Sc₃Ta₃As₃Se₄ in No. 194 was studied in ML-DFT-r2SCAN, where its modulus of rigidity equals 60 GPa.
Within ML-DFT-HSE06, a Cl-on-O substitution in BaZn₂Si₂O₇ in No. 63 (remark: further charges may be stable) is found to have a (+1/0) donor level above the valence band of 4.63 eV.